amorphous Ge₃₀Si₁₅Te₂₀S₃₅ (at.%) / ML-hybrid DFT (HSE06) (remark: a learned potential made the glass) / estimated E_g (without band tails) 1.98 eV
amorphous Si86Ta11Ti3 oxide / ML-hybrid DFT (HSE06) (remark: a learned potential made the glass) / estimated electronic gap counting tail states 5.56 eV
amorphous Ge₁₈Se₇₅S₇ (at.%) / ML-r2SCAN+D3 (remark: a learned potential made the glass) / estimated E_g (without band tails) 1.79 eV
amorphous Ga₁₀Ge₉Sb₂₉Se₅₂ (at.%) / ML-hybrid DFT (HSE06) (remark: a learned potential made the glass) / estimated E_g (without band tails) 1.79 eV
amorphous Ge₄₃Sb₂₃S₃₄ (at.%) / ML-r2SCAN+D3 (remark: a learned potential made the glass) / estimated E_g (without band tails) 1.21 eV
amorphous Ga₁₂Ge₁₄Si₁₆Se₇S₅₁ (at.%) / ML-r2SCAN+D3 (remark: a learned potential made the glass) / estimated E_g (without band tails) 2.21 eV
amorphous (SiO₂)₀.₆₁₂(Al₂O₃)₀.₁₇₆(MgO)₀.₂₁₂ / ML-hybrid DFT (HSE06) (remark: a learned potential made the glass) / estimated electronic gap counting tail states 5.54 eV
amorphous Ge₃₆Sb₈Se₅₆ (at.%) / ML-r2SCAN+D3 (remark: a learned potential made the glass) / estimated E_g (without band tails) 1.55 eV
amorphous Ge₄₁Sb₁₈Te₂₄Se₁₇ (at.%) / ML-r2SCAN+D3 (remark: a learned potential made the glass) / estimated E_g (without band tails) 1.04 eV
amorphous (GeO₂)₀.₅₇₅(Y₂O₃)₀.₁₉₈(SrO)₀.₂₂₈ / ML-DFT (r2SCAN) (remark: a learned potential made the glass) / estimated electronic gap counting tail states 3.90 eV
amorphous Sb52Ta48 oxide / ML-DFT (r2SCAN) (remark: a learned potential made the glass) / estimated electronic gap counting tail states 3.10 eV
amorphous Si₈S₉₂ (at.%) / ML-r2SCAN+D3 (remark: a learned potential made the glass) / estimated E_g (without band tails) 2.62 eV
amorphous Si42Cu40Ta18 oxynitride with 36% N / ML-hybrid DFT (HSE06) (remark: a learned potential made the glass) / estimated electronic gap counting tail states 3.36 eV
amorphous (Al₂O₃)₀.₃₈₉(MgO)₀.₃₇₅(SrO)₀.₁₂₅(SiO₂)₀.₁₁₁ / ML-DFT (r2SCAN) (remark: a learned potential made the glass) / estimated electronic gap counting tail states 3.94 eV
amorphous SiMgTiON (30 at.% Si, 3.9 at.% Mg, 1.4 at.% Ti, 60.8 at.% O and 3.9 at.% N) / ML-DFT (r2SCAN) (remark: a learned potential made the glass) / estimated electronic gap counting tail states 2.94 eV
amorphous (SiO₂)₀.₆₇₁(La₂O₃)₀.₂₂(TiO₂)₀.₁₁ / ML-hybrid DFT (HSE06) (remark: a learned potential made the glass) / estimated electronic gap counting tail states 5.02 eV
amorphous Ge11Se89 / ML-hybrid DFT (HSE06) (remark: a learned potential made the glass) / estimated E_g (without band tails) 2.30 eV
amorphous Si59Sc30Al7Ti4 oxynitride with 16% N / ML-hybrid DFT (HSE06) (remark: a learned potential made the glass) / estimated electronic gap counting tail states 4.19 eV
amorphous Al₄Ge₆₀Sb₃₆ (at.%) / ML-r2SCAN+D3 (remark: a learned potential made the glass) / estimated E_g (without band tails) 1.19 eV
amorphous (MgO)₀.₈₅₁(Al₂O₃)₀.₁₄₉ / ML-hybrid DFT (HSE06) (remark: a learned potential made the glass) / estimated electronic gap counting tail states 4.47 eV
amorphous P₁₀Te₉₀ (at.%) / ML-r2SCAN+D3 (remark: a learned potential made the glass) / estimated E_g (without band tails) 0.85 eV
amorphous (SiO₂)₀.₅₇₉(MgO)₀.₃₂₈(Al₂O₃)₀.₀₉₃ / ML-DFT (r2SCAN) (remark: a learned potential made the glass) / estimated electronic gap counting tail states 4.34 eV
amorphous AlSiON (20.9 at.% Al, 16.4 at.% Si, 59.5 at.% O and 3.1 at.% N) / ML-hybrid DFT (HSE06) (remark: a learned potential made the glass) / estimated electronic gap counting tail states 4.99 eV
amorphous Si69Ti31 oxide / ML-DFT (r2SCAN) (remark: a learned potential made the glass) / estimated electronic gap counting tail states 3.50 eV